{"formula": "Cu (001)/LaScO3 (100)", "xc": "ML-r2SCAN+rVV10 with HSE06 band edges", "n-type Schottky barrier height [eV]": 2.3}
{"formula": "MoP (10-11)/TiO2 (101) (P4_2/mnm) interface", "xc": "ML-r2SCAN+rVV10 with HSE06 band edges", "remark": "this method failed a lab check", "n-type Schottky barrier height [eV]": 0.6}
{"formula": "Fe2Ge2O7", "sg": "#15", "case": "(021) facet", "xc": "ML-DFT-r2SCAN", "γ_surf [J/m^2]": 0.9}
{"formula": "Ba2LaSbO6", "sg": "#14", "xc": "ML-r2SCAN, quasi-harmonic to first order", "mean linear thermal expansion coefficient at 300 K from r2SCAN [×10⁻⁶ K⁻¹]": 8}
{"formula": "CuMn(AsO4)2", "sg": "#11", "case": "(001) facet, from the bulk band edges", "xc": "ML-DFT-r2SCAN", "ionisation energy [eV]": 7.9}
{"formula": "SbAsS", "sg": "#198", "xc": "ML-HSE06, on the structure from r2SCAN+rVV10", "high-frequency dielectric constant (HSE06)": 11}
{"formula": "Al alloyed with Zn (T = 400 K)", "xc": "ML-DFT-r2SCAN", "GB segregation free energy [eV]": -0.2}
{"formula": "β-AlxIn1−xGaO3 (x = 0.75)/β-AlGaO3, strained to β-Al0.25Ga1.75O3 (010)", "xc": "an ML model of a dielectric-dependent hybrid + SOC", "remark": "this method failed a lab check", "valence-band offset (β-Al0.75In0.25GaO3 minus β-AlGaO3) [eV]": 0.0}